Estimates, from a fitted model

For each compound: ML-estimated specific resistance [μΩ cm]; ML-estimated melting point [K]; ML-estimated energy of formation [eV/atom]; ML-estimated linear expansion coefficient [10⁻⁶/K]
CoNbInC, 51, 1600, -0.30, 9.4
Na24C136 (Fd-3m), 14.2, 1700, 0.04, 9.8
GdHfPt, 114, 2000, -0.93, 9.4
Sr4Fe3Ni3Sn2As8, 146, 1300, -0.65, 16.1
BaGd2Si2, 160, 1700, -0.69, 10.7
Sm(CrGe)2, 154, 1600, -0.50, 13.4
YGe2Sn, 32.7, 1200, -0.54, 15.5
tetragonal VGe3 (I4/mmm, no. 139), 82, 1200, -0.11, 13.5
NiCr2Te4, 474, 1100, -0.35, 14.1
Cu5Sb, 18.0, 1100, 0.00, 18.2
LaCuAsO, 343, 1800, -1.96, 14.4
Dy2SiAu2, 75, 1800, -0.86, 12.4
MnInPt, 46.2, 1500, -0.48, 13.6
Zr2GeC, 37.7, 2400, -0.96, 8.1
La2Ga9CoGe2, 47.5, 1000, -0.46, 16.5
LuP2Os3, 139, 2200, -0.60, 8.2
V0.08La0.92, 155, 1000, -0.02, 9.5
CeVB4, 69, 2400, -0.74, 7.0
Sc5Mn2C7, 109, 2300, -0.63, 9.6
Nd2Co2SnC, 191, 1500, -0.46, 8.9
CeGa2Pt3, 37.6, 1700, -0.90, 11.2
Al5B2, 6.0, 1100, -0.08, 15.1
CePt2B2C, 79, 2100, -0.66, 8.6
tetragonal RbSr(CoAs)4 (P4/mmm, no. 123), 77, 1400, -0.51, 18.5
HoCo2Pt2, 37.5, 1800, -0.57, 11.8
YbBe5Au, 36.1, 1700, -0.27, 11.4
hexagonal ErPtAs (P63/mmc, no. 194), 120, 1900, -1.24, 11.1
BaIn2Pd2, 38.2, 1200, -0.67, 16.0
CoSeS, 183, 1300, -0.49, 12.8
titanium monochloride (TiCl), 106, 1200, -1.34, 21.6
Pr5As3, 198, 2000, -1.29, 12.4
In1.71Sb0.29Te0.3, 55, 610, -0.15, 20.7